The following values are all machine-learning estimates of the named functional's results, rather than calculations or measurements. Some random noise has been added.

The ML-estimated HSE06 number for the binding energy E_b (positive means attraction) for neutral defects of a vacancy of B next to Re on B's site in BN (F-43m) is about 3.71 eV.
The ML-estimated HSE06 number for the defect-defect binding energy of the Cd-on-Mo substitution paired with the Ru_Mo substitutional defect at nearest-neighbour distance in 1L-MoSe2 (remark: all defects neutral) is 1.6 eV.
If ML-estimated HSE06 is used for a defect pair of a copper dopant on a zinc site and an interstitial vanadium atom in cubic zinc(II) sulfide, the resulting E_b (> 0 is attractive) for neutral defects is about 3.8 eV.
Within ML-estimated r²SCAN+rVV10, the work of separation after relaxation for an overlayer of calcium (111) on Ti-ended Ti2AlC (0001) (211 MAX type) with 1.14 ML of Si at the buried interface (remark: this method has passed no lab check, and failed one on pairs that react) comes to 2.56 J/m2.
Based on ML-estimated HSE06, the pair binding energy for the W adatom taken up by the Mo vacancy in 1L-MoTe2 (remark: all defects neutral) is estimated at 4.1 eV.
The ML-estimated HSE06 prediction for the neutral complex binding energy of the first-neighbour pair formed by the P-on-W substitution and a single N atom replacing S in 1L-WS2 is 0.95 eV.
Note on the Se-on-Si substitution at the buried interface of dizirconium silicide (relaxed from COD 2310931)-covered silicon (111) (remark: an idealized interface): segregation energy (best interface site versus semiconductor bulk, negative values favour pile-up) with ML-estimated r²SCAN is -2.00 eV.
System: copper (001) on B-ended tantalum diboride (0001) (aluminium diboride type) with O at 9.1 atoms per nm² trapped beneath the film (remark: this method has passed no lab check, and failed one on pairs that react); functional: ML-estimated r²SCAN+rVV10; relaxed separation work (lower of the values for leaving the impurity on the film or on the substrate): 1.5 J/m2.
The bulk-to-interface segregation energy obtained with ML-estimated r²SCAN for the Al-on-Ge substitution in the interfacial region of NbPtSi/germanium (100) (remark: an idealized interface) is about -0.8 eV.
Entry for a layer of platinum (111) on a substrate of calcium fluoride (111) (fluorite type) with F at a coverage of 1/4 ML sandwiched between them (remark: not checked against measurements): ML-estimated r²SCAN work of separation (relaxed, with the impurity staying on whichever surface gives the lower energy) = about 0.40 J/m2.
Note on a B_Ge-B_i pair in diamond-cubic Ge: binding energy (neutral pair from neutral constituents, energy released on pairing) with ML-estimated HSE06 is about 1.9 eV.
